Estimated by a model fitted to DFT

zinc-blende GaAs, nearest-neighbour configuration of substitutional B on the Ga site and an extra Fe atom between lattice sites | ML-estimated HSE06 | complex binding energy for total charge +1: 0.14 eV
wurtzite GaN, single C interstitial adjacent to an interstitial F atom | ML-predicted HSE06 (remark: shallow levels aren't counted) | (+1/0) level measured from the valence band maximum: 1.88 eV
θ-Al2O3, nearest-neighbour configuration of a single Be atom replacing Al and substitutional Y on the Al site | ML-estimated HSE06 | binding energy (Fermi level at the conduction band's bottom): 0.24 eV
wurtzite AlN (space group P63mc), one Fe atom in place of a host Al atom adjacent to B at a site normally held by Al | surrogate HSE06 | pair binding energy (B_Al(0) + Fe_Al(0) → B_Al–Fe_Al(0)): 0.15 eV